ML-r²SCAN predicts that LaSc3S4 (space group Cmmm) has a largest principal plasma frequency of 5.82 eV.

ML-r²SCAN gives Mg5Ag4Ge (space group P4/mmm) a largest principal plasma frequency of 7.50 eV.

ML-r²SCAN gives N4Ti2W5 (space group P-1) a largest principal plasma frequency of 4.11 eV.

ML-r²SCAN predicts that Ag5In6 (space group C2/m) has a largest principal plasma frequency of 6.81 eV.

ML-r²SCAN predicts that MgCo2AsN (space group Cmcm) has a largest principal plasma frequency of 2.77 eV.

ML-r²SCAN predicts that Zr8La (space group I4/mmm) has a largest principal plasma frequency of 4.68 eV.

ML-r²SCAN gives Hf2SbAs (space group R3m) a largest principal plasma frequency of 1.08 eV.

ML-r²SCAN predicts that Ce5RuZn2 (space group Pbam) has a largest principal plasma frequency of 2.01 eV.